Estimated by a model fitted to DFT

Ca(001) on Al2O3(01−12) (corundum structure)
functional: ML-estimated r2SCAN+rVV10
remark: this method failed a lab check: a work of adhesion's change between two substrates
ideal work of separation: 1.21 J m⁻²

P63/mmc MnAs (10-11) on an Im-3m W (111) substrate
functional: ML-estimated r2SCAN+rVV10
ideal work of separation: 3.52 J m⁻²

Cmcm TiSi2(001) on C2/m Y2Si2O7(010)
functional: ML-estimated r2SCAN+rVV10
remark: this method failed a lab check: work of separation
ideal work of separation: 0.86 J m⁻²

I4/mcm Ta5Si3 (101) on a P-31m SrSb2O6 (10-11) substrate
functional: ML-estimated r2SCAN+rVV10
remark: this method failed a lab check: work of separation
ideal work of separation: 2.68 J m⁻²

P63/m Nb3S4(10-10) on C2/c SrGa4O7(001)
functional: ML-estimated r2SCAN+rVV10
remark: this method failed a lab check: work of separation
ideal work of separation: 1.53 J m⁻²

CuAl2-structured Ta2Si (101) with an Au (001) overlayer
functional: ML-estimated r2SCAN+rVV10
remark: this method has passed no lab check, and failed one on pairs that react
ideal work of separation: 3.27 J m⁻²

C2/m CoGe (001) on a P63mc CdS (10-10) substrate
functional: ML-estimated r2SCAN+rVV10
remark: this method failed a lab check: work of separation
ideal work of separation: 1.51 J m⁻²

I4/mmm Na2HgO2(001) on F-43m BeSe(100)
functional: ML-estimated r2SCAN+rVV10
ideal work of separation: 1.1 J m⁻²

I4/mmm NbGa3 (101) on a P2/c YTaO4 (010) substrate
functional: ML-estimated r2SCAN+rVV10
remark: this method failed a lab check: work of separation
ideal work of separation: 0.86 J m⁻²

P63/mmc Pm (0001) on a Cccm SrGa2Te4 (010) substrate
functional: ML-estimated r2SCAN+rVV10
remark: this method failed a lab check: work of separation
ideal work of separation: 1.45 J m⁻²

P63/mmc Ta2AlC (0001) on a Fm-3m Ir (100) substrate
functional: ML-estimated r2SCAN+rVV10
ideal work of separation: 7.35 J m⁻²

P213 CoSi (110) on a Fm-3m Ni (110) substrate
functional: ML-estimated r2SCAN+rVV10
ideal work of separation: 4.79 J m⁻²

P63/mmc Ru (10-11) on a Fm-3m DyH2 (111) substrate
functional: ML-estimated r2SCAN+rVV10
ideal work of separation: 3.19 J m⁻²

Fm-3m TiN (100) on a P6/mmm TaB2 (10-11) substrate
functional: ML-estimated r2SCAN+rVV10
ideal work of separation: 1.76 J m⁻²

P4/mmm BaNb4O6(001) on P4/nmm LaCuOSe(100)
functional: ML-estimated r2SCAN+rVV10
remark: this method failed a lab check: work of separation
ideal work of separation: 1.47 J m⁻²

R-3c IrF3 (01-12) on a Pm-3m K3AuO (110) substrate
functional: ML-estimated r2SCAN+rVV10
ideal work of separation: 1.19 J m⁻²